Estimated by a model fitted to DFT

hexagonal NbN(10-10) on AlB2-type YbSi2(11-20) / ML-r²SCAN+rVV10 / ideal work of separation: 1.91 J/m2
R-3m Pt3Te4(0001) on Immm K2PtS2(011) / ML-r²SCAN+rVV10 (remark: this method failed a lab check: work of separation) / ideal work of separation: 0.41 J/m2
cubic Ir3Ge7(110) on monoclinic As2Se3(010) / ML-r²SCAN+rVV10 (remark: this method failed a lab check: work of separation) / ideal work of separation: 1.01 J/m2
monoclinic Nb6C5(110) on hexagonal MoTe2(0001) / ML-r²SCAN+rVV10 (remark: this method failed a lab check: work of separation) / ideal work of separation: 1.07 J/m2